amorphous Ga<sub>0.8</sub>Zr<sub>0.2</sub>O<sub>1.6</sub>/GaAs interface by ML-r²SCAN with hybrid band edges (remark: a learned potential made the glass; this method failed a lab check) → conduction band offset (CBO, Ga<sub>0.8</sub>Zr<sub>0.2</sub>O<sub>1.6</sub> relative to GaAs) 0.39 eV
amorphous Y0.7Ti0.3O1N0.43 on 4H-SiC by ML-r²SCAN with hybrid band edges (remark: a learned potential made the glass; this method failed a lab check) → conduction band offset (CBO, Y<sub>0.7</sub>Ti<sub>0.3</sub>O<sub>1</sub>N<sub>0.43</sub> relative to 4H-SiC) -0.28 eV
amorphous Zr0.5Lu0.5O1.07N0.46 on GaN by ML-r²SCAN with hybrid band edges (remark: a learned potential made the glass; this method failed a lab check) → conduction band offset (CBO, Zr<sub>0.5</sub>Lu<sub>0.5</sub>O<sub>1.07</sub>N<sub>0.46</sub> relative to GaN) 0.90 eV
amorphous Sn<sub>0.6</sub>Pr<sub>0.4</sub>O<sub>1.8</sub>/4H-SiC interface by ML-r²SCAN with hybrid band edges (remark: a learned potential made the glass; this method failed a lab check; 4f levels left out) → conduction band offset (CBO, Sn<sub>0.6</sub>Pr<sub>0.4</sub>O<sub>1.8</sub> relative to 4H-SiC) -1.27 eV
amorphous Ca<sub>0.6</sub>Ti<sub>0.4</sub>O<sub>1.4</sub>/monolayer MoTe<sub>2</sub> interface by ML-r²SCAN with hybrid band edges (remark: a learned potential made the glass; this method failed a lab check) → conduction band offset (CBO, Ca<sub>0.6</sub>Ti<sub>0.4</sub>O<sub>1.4</sub> relative to MoTe<sub>2</sub>) 2.47 eV
amorphous B<sub>0.6</sub>Ta<sub>0.4</sub>O<sub>1.9</sub>/Ge interface by ML-r²SCAN with hybrid band edges (remark: a learned potential made the glass; this method failed a lab check) → conduction band offset (CBO, B<sub>0.6</sub>Ta<sub>0.4</sub>O<sub>1.9</sub> relative to Ge) 2.13 eV
amorphous InPrO<sub>3</sub>/Si interface by ML-r²SCAN with hybrid band edges (remark: a learned potential made the glass; this method failed a lab check; 4f levels left out) → conduction band offset (CBO, InPrO<sub>3</sub> relative to Si) 0.04 eV
amorphous Si<sub>0.8</sub>Tm<sub>0.2</sub>O<sub>1.9</sub>/monolayer MoS<sub>2</sub> interface by ML-r²SCAN with hybrid band edges (remark: a learned potential made the glass; this method failed a lab check; 4f levels left out) → conduction band offset (CBO, Si<sub>0.8</sub>Tm<sub>0.2</sub>O<sub>1.9</sub> relative to MoS<sub>2</sub>) 2.85 eV
amorphous Ti<sub>0.3</sub>Hf<sub>0.7</sub>O<sub>2</sub>/Ge interface by ML-r²SCAN with hybrid band edges (remark: a learned potential made the glass; this method failed a lab check) → conduction band offset (CBO, Hf<sub>0.7</sub>Ti<sub>0.3</sub>O<sub>2</sub> relative to Ge) 1.96 eV
amorphous Mg0.9Ge0.1O1.1 on 4H-SiC by ML-r²SCAN with hybrid band edges (remark: a learned potential made the glass; this method failed a lab check) → conduction band offset (CBO, Mg<sub>0.9</sub>Ge<sub>0.1</sub>O<sub>1.1</sub> relative to 4H-SiC) -0.17 eV
amorphous Nd<sub>0.6</sub>Al<sub>0.4</sub>O<sub>1.5</sub>/monolayer MoS<sub>2</sub> interface by ML-r²SCAN with hybrid band edges (remark: a learned potential made the glass; this method failed a lab check; 4f levels left out) → conduction band offset (CBO, Nd<sub>0.6</sub>Al<sub>0.4</sub>O<sub>1.5</sub> relative to MoS<sub>2</sub>) 3.41 eV
amorphous Ta<sub>0.9</sub>Ga<sub>0.1</sub>O<sub>2.4</sub>/GaN interface by ML-r²SCAN with hybrid band edges (remark: a learned potential made the glass; this method failed a lab check) → conduction band offset (CBO, Ta<sub>0.9</sub>Ga<sub>0.1</sub>O<sub>2.4</sub> relative to GaN) 1.31 eV
amorphous Al<sub>0.5</sub>La<sub>0.5</sub>O<sub>0.91</sub>N<sub>0.39</sub>/InGaP<sub>2</sub> interface by ML-r²SCAN with hybrid band edges (remark: a learned potential made the glass; this method failed a lab check) → conduction band offset (CBO, Al<sub>0.5</sub>La<sub>0.5</sub>O<sub>0.91</sub>N<sub>0.39</sub> relative to InGaP<sub>2</sub>) 1.53 eV
amorphous Si0.9Ba0.1O1.9 on 4H-SiC by ML-r²SCAN with hybrid band edges (remark: a learned potential made the glass; this method failed a lab check) → conduction band offset (CBO, Si<sub>0.9</sub>Ba<sub>0.1</sub>O<sub>1.9</sub> relative to 4H-SiC) 2.67 eV
amorphous Zr<sub>2</sub>P<sub>2</sub>O<sub>9</sub>/Si interface by ML-r²SCAN with hybrid band edges (remark: a learned potential made the glass; this method failed a lab check) → conduction band offset (CBO, Zr<sub>2</sub>P<sub>2</sub>O<sub>9</sub> relative to Si) 2.17 eV
amorphous Si0.9Al0.1O1.19N0.51 on 4H-SiC by ML-r²SCAN with hybrid band edges (remark: a learned potential made the glass; this method failed a lab check) → conduction band offset (CBO, Si<sub>0.9</sub>Al<sub>0.1</sub>O<sub>1.19</sub>N<sub>0.51</sub> relative to 4H-SiC) 2.31 eV